Surrogate-model predictions for materials that may not exist

ML-r2SCAN+rVV10 with HSE06 band edges run on monolayer MoSSe (Se side down) on ZrSiSe (remark: this method failed a lab check) finished: electron barrier = 1.35 eV
ML-r2SCAN+rVV10 with HSE06 band edges run on monolayer BiOCl on AuAl2(111) (remark: this method failed a lab check) finished: electron barrier = -0.37 eV
ML-r2SCAN+rVV10 with HSE06 band edges run on single-layer WSe₂ on a PtTe electrode (remark: this method failed a lab check) finished: electron barrier = 1.25 eV
ML-r2SCAN+rVV10 with HSE06 band edges run on single-layer TiS₃ on a Cu₃Au (111) electrode (remark: this method failed a lab check) finished: electron barrier = 0.19 eV
ML-r2SCAN+rVV10 with HSE06 band edges run on single-layer Bi₂Te₃ on a RhTe₂ electrode (remark: this method failed a lab check) finished: electron barrier = -0.23 eV
ML-r2SCAN+rVV10 with HSE06 band edges run on single-layer MoSe₂ on a ZrC (100) electrode (remark: this method failed a lab check) finished: electron barrier = 0.34 eV
ML-r2SCAN+rVV10 with HSE06 band edges run on single-layer InSe on a TiSe₂ electrode (remark: this method failed a lab check) finished: electron barrier = 1.34 eV
ML-r2SCAN+rVV10 with HSE06 band edges run on single-layer WSSe (S side down) on an Y (101̄0) electrode (remark: this method failed a lab check) finished: electron barrier = 0.76 eV
ML-r2SCAN+rVV10 with HSE06 band edges run on single-layer Bi₂Se₃ on a Rh (111) electrode (remark: this method failed a lab check) finished: electron barrier = -0.66 eV
ML-r2SCAN+rVV10 with HSE06 band edges run on monolayer Bi2Se3 on Co(10-10) (remark: this method failed a lab check) finished: electron barrier = -0.58 eV
ML-r2SCAN+rVV10 with HSE06 band edges run on monolayer Bi2Se3 on Tl(10-10) (remark: this method failed a lab check) finished: electron barrier = -0.88 eV
ML-r2SCAN+rVV10 with HSE06 band edges run on single-layer SnS on a Bi (0001) electrode (remark: this method failed a lab check) finished: electron barrier = 1.00 eV